Machine-learning estimates, not calculations

With ML-estimated r²SCAN+rVV10, we obtain for I4/m Nb5Te4(110) on Pm-3m TmTl(100) a work of separation of 1.8 J m⁻².

Calculations on Fd-3m Mg2GeO4(110) on P21/c XeF4(10-2) with ML-estimated r²SCAN+rVV10 yield a work of separation of 1.79 J m⁻².